Estimates, from a fitted model

For each compound: ML-estimated bandgap [eV]; ML-estimated bulk modulus [GPa]
KBrCl2 is 2.89 10.9
Sr4SbAsO is 1.41 47.9
KMgBr3 is 6.22 20.7
Ag0.95Na0.05In2Se3Br is 1.66 25.2
Sr3PN is 1.31 56
Cu0.096Ag0.224Bi2Se3 is 0.66 41.8
Ga2SiGeS6 is 2.83 33.7
Cd4Se2I3 is 2.35 24.9
Ba2Cr0.03Mn0.97Ag1.86S2O2 is 1.44 66
KCaAsS4 is 2.77 23.0
K2NiP2O7 is 4.74 48.9
Y1.8Bi0.2O3 is 4.26 144
Ag2Cd0.2Hg0.8I4 is 2.38 13.5
Tl2Se0.94O0.06 is 0.55 17.7
AsTeO4 is 4.00 45.3
CaHg2O2 [P-3m1, #164] is 2.11 52
KLi3S2O6 is 6.51 33.0
Si0.8Sn0.2F4 [Fdd2, #43] is 8.64 13.2
As0.22Sb1.78Se2.73S0.27 is 1.17 29.2
AgCu3TiO4 is 1.82 97
RbCe0.5Nd0.5GeSe4 [P212121, #19] is 1.96 24.6
AgGa0.6In0.4Se2 is 1.55 48.4
K2Mg5As4 [Cmcm, #63] is 1.55 34.6
Ba2SmGaS5 is 3.00 50